Surrogate-model predictions

* film of tetragonal Ba2ZnN2(001) on hexagonal CdS(10-10): ML-r²SCAN+rVV10 W_sep 0.99 J/m2
* film of rhombohedral LiCoO2(0001) on cubic SrCl2(111): ML-r²SCAN+rVV10 W_sep 0.29 J/m2
* film of rhombohedral Th3N4(0001) on tetragonal Sr2ZnN2(001): ML-r²SCAN+rVV10 W_sep 0.79 J/m2
* film of cubic YZn(100) on hexagonal Ru(10-11): ML-r²SCAN+rVV10 W_sep 4.02 J/m2
* La(111)/W2C(101) (ζ-Fe2N type) interface: ML-r²SCAN+rVV10 (remark: this method has passed no lab check, and failed one on pairs that react) W_sep 3.24 J/m2
* film of orthorhombic TiGe2(010) on CsCl-type YbPd(111): ML-r²SCAN+rVV10 W_sep 2.92 J/m2
* film of hcp Lu(10-10) on monoclinic AlGa3N4(010) [wurtzite (11-20)]: ML-r²SCAN+rVV10 (remark: this method failed a lab check: work of separation) W_sep 3.09 J/m2
* P6/mmm HfB2(11-20) on Pnma IrSi(011): ML-r²SCAN+rVV10 W_sep 4.86 J/m2
* film of rhombohedral InSe(0001) on trigonal MgI2(0001): ML-r²SCAN+rVV10 W_sep 0.22 J/m2
* film of trigonal HfSe2(0001) on trigonal BaMg2P2(0001): ML-r²SCAN+rVV10 W_sep 0.47 J/m2
* P-31m Ta2N(0001) on Fddd RuAl2(001): ML-r²SCAN+rVV10 (remark: this method failed a lab check: work of separation) W_sep 4.41 J/m2
* film of cubic MgAg(100) on cubic GaP(110): ML-r²SCAN+rVV10 (remark: this method failed a lab check: work of separation) W_sep 1.36 J/m2
* I4/mmm WSi2(110) on P6/mmm ZrB2(10-11): ML-r²SCAN+rVV10 W_sep 3.78 J/m2
* P63/mmc Tm(0001) on Fm-3m SnTe(110): ML-r²SCAN+rVV10 (remark: this method failed a lab check: work of separation) W_sep 2.18 J/m2
* film of tetragonal Ga2Te5(121) on monoclinic HfSe3(001): ML-r²SCAN+rVV10 W_sep 0.24 J/m2
* film of hexagonal Pd2Si(10-10) on orthorhombic ZnGeN2(100): ML-r²SCAN+rVV10 (remark: this method failed a lab check: work of separation) W_sep 2.51 J/m2
* film of hexagonal Ni3N(10-11) on orthorhombic SrZnO2(001): ML-r²SCAN+rVV10 (remark: this method failed a lab check: work of separation) W_sep 1.92 J/m2
* film of rhombohedral MoB2(01-12) on CsCl-type TbZn(110): ML-r²SCAN+rVV10 W_sep 3.13 J/m2
* film of MAX-phase Ti2GaN(0001) on hexagonal Ba4Ta2O9(0001): ML-r²SCAN+rVV10 (remark: this method failed a lab check: work of separation) W_sep 0.49 J/m2
* film of bcc Mo(111) on cubic SrHg(100): ML-r²SCAN+rVV10 W_sep 2.57 J/m2
* film of cubic ZrRh3(100) on cubic ZnSe(100): ML-r²SCAN+rVV10 (remark: this method failed a lab check: work of separation) W_sep 2.5 J/m2
* film of hexagonal Nb2AlC(0001) on fcc Rh(111): ML-r²SCAN+rVV10 W_sep 6.08 J/m2
* Al(001)/WO3(010) (monoclinic tungsten trioxide type) interface: ML-r²SCAN+rVV10 (remark: this method failed a lab check: a work of adhesion's change between two substrates) W_sep 1.6 J/m2
* Al(111)/ZrN(110) (rock salt type) interface: ML-r²SCAN+rVV10 (remark: this method has passed no lab check, and failed one on pairs that react) W_sep 2.98 J/m2
* Fm-3m GeTe(110) on Fm-3m SnF3(111): ML-r²SCAN+rVV10 W_sep 0.22 J/m2
* film of tetragonal Sr3Ti2O7(001) on cubic GaP(110): ML-r²SCAN+rVV10 W_sep 0.65 J/m2
* film of tetragonal TiAl(101) on cubic Ir(110): ML-r²SCAN+rVV10 W_sep 5.47 J/m2
* Tl(0001) on TiAl-ended Ti3AlC(001) (antiperovskite structure): ML-r²SCAN+rVV10 (remark: this method has passed no lab check, and failed one on pairs that react) W_sep 1.62 J/m2
* film of cubic LaNi2(111) on MAX-phase Ti2GaN(0001): ML-r²SCAN+rVV10 W_sep 2.96 J/m2
* Pm-3m VRh3(100) on P63/mmc Zr(10-10): ML-r²SCAN+rVV10 W_sep 4.99 J/m2
* film of orthorhombic BaAg2(011) on tetragonal Cu2ZnSiTe4(110): ML-r²SCAN+rVV10 (remark: this method failed a lab check: work of separation) W_sep 0.98 J/m2
* P63/mmc Pt2Si3(10-10) on Pm-3m YPd3(100): ML-r²SCAN+rVV10 W_sep 3.37 J/m2